Estimated by a model fitted to DFT

Compound; Space group; Case; Method; Remark; Result
cubic BAs; No. 216; carbon-phosphorus pair (C_As–P_B); ML-estimated HSE06; shallow levels aren't counted; E_c − ε(0/-1) 0.1 eV
InP; -; chlorine-tantalum pair (Cl_P–Ta_In); ML-estimated HSE06; -; complex binding energy (positive means attraction) for Cl_P⁺² + Ta_In⁺¹ → (Cl_P-Ta_In)⁺³ -0.44 eV
monoclinic Ga2O3; -; sodium-phosphorus pair (Na_Ga–P_O); ML-estimated HSE06; -; complex binding energy (positive means attraction) for neutral pair from neutral constituents 3.81 eV
CaF2; No. 225; V_Ca-mediated Sc_Ca diffusion, fluorite-type, q = -1; estimated r2SCAN; -; migration barrier 2.43 eV